compound & symmetry & theory & remark & result \\
\hline
melt-quenched amorphous silicon lanthanum scandium oxynitride (La/(Si+La+Sc) = 0.27, Sc/(Si+La+Sc) = 0.08, N/(N+O) = 0.1) & - & ML-r²SCAN & a learned potential made the glass & estimated Eg including tail states 3.80 eV \\
Cr15MoNb16O88 & R3m & ML-HSE & - & estimated band gap 2.92 eV \\
CoSn2 on diamond(111) & - & ML-r²SCAN & - & interfacial energy σ 3.42 J/m² \\
Ba3In3Sr2Zn2 & P213 & ML-r²SCAN & - & plasma frequency 1.28 eV \\